Machine-learned estimates follow: all values approximate what the named method would give, and none is a calculation or measurement. Some random noise has been added.

The table lists the surrogate HSE06 binding energy for neutral pair from neutral constituents (positive = bound) for the Agᵢ–v_O center in beta-Ga₂O₃ (C2/m) as 2.6 eV.
Our surrogate r2SCAN+rVV10 estimate of the work of separation (relaxed separated slabs minus the joined interface, per unit area, with the impurity on its preferred side) for zinc blende-type SiC(110) coated with Cd(0001), with 12.4 manganese atoms per square nanometre at the boundary (remark: this method failed its lab check) is 2.9 J/m².
Checked the surrogate r2SCAN dopant segregation energy (best interface site relative to the semiconductor interior, negative if the interface is preferred) for one chromium atom in an interstitial position placed at the Nb-on-Si(110) interface (remark: an idealized interface) and got -2.5 eV.
Using surrogate r2SCAN, we find that the segregation energy (energy change on moving the dopant from inside the semiconductor to its most stable interface site) for gallium at a site normally held by Si at the plane of contact between Ca and Si(111) (remark: an idealized interface) is about -0.9 eV.
The value we adopt for the surrogate HSE06 pair binding energy (positive means attraction) for neutral pair from neutral constituents of a hydrogen atom occupying a tellurium lattice site neighboring an antimony atom occupying a tellurium lattice site in cadmium(II) telluride is about 1.1 eV.
Within the surrogate r2SCAN approximation, the film-substrate work of separation (including relaxation, with the impurity remaining on the surface where it is more stable) for Au(001) on CaMoO₄(001) with fluorine at a coverage of 1 ML between them (remark: not checked against measurements) takes the value 0.4 J/m².
For reference, the surrogate r2SCAN segregation energy (energy change on moving the dopant from inside the semiconductor to its most stable interface site) for gallium substituting for Ge at the interface between VRh₃ and Ge(001) (remark: an idealized interface) is -0.8 eV.
With the surrogate r2SCAN functional, the segregation energy per dopant atom for substitutional antimony located at the Si(001)/K (bcc) boundary (remark: an idealized interface) works out to about -1.76 eV.
What does surrogate HSE06 give for the binding energy (positive if they attract) (between neutral defects) of a Cu atom occupying a B lattice site paired with an O atom occupying a N lattice site in h-BN? 5.3 eV.
We consider In(101) on Ta-terminated tungsten carbide-type TaN(0001) with fluorine at an areal density of 13.5 nm^-2 between them (remark: this method has passed no lab check, and failed one on pairs that react), for which the surrogate r2SCAN+rVV10 interfacial work of separation is 0.5 J/m².
[surrogate r2SCAN+rVV10] The work of separation (relaxed, with the impurity staying on whichever surface gives the lower energy) for Sb(0001) deposited over 4.8e14 titanium atoms per square centimetre on NaCl(001) (remark: this method failed a lab check: a work of adhesion's change between two substrates) is 0.3 J/m².
Here the segregation energy for boron at an interstitial site at the interface that Si(110) forms with PdSi (remark: an idealized interface) is given by surrogate r2SCAN as -2.9 eV.
For a film of TiN(001) on LiTaO₃(112̄0) with 0.17 ML of nitrogen at the interface (remark: this method failed a lab check: a work of adhesion's change between two substrates), the surrogate r2SCAN+rVV10 impurity-modified work of separation is 2.5 J/m².
